Machine-learning estimates, not calculations

At the ML-estimated r2SCAN+rVV10 level, P63/mmc Cd(0001) on I41/amd Sn(110) shows an ideal work of separation of 1 J/m2.

At the ML-estimated r2SCAN+rVV10 level, Pm-3m YbHg(111) on I41/amd MoB(001) shows an ideal work of separation of 2.4 J/m2.

According to ML-estimated r2SCAN+rVV10, orthorhombic LaRh(010) with a rhombohedral NiS(10-11) overlayer has an ideal work of separation of 2.7 J/m2.

According to ML-estimated r2SCAN+rVV10, rhombohedral CsGeI3(11-20) with a hexagonal Pt2B(10-10) overlayer (remark: this method failed a lab check: work of separation) has an ideal work of separation of 0.5 J/m2.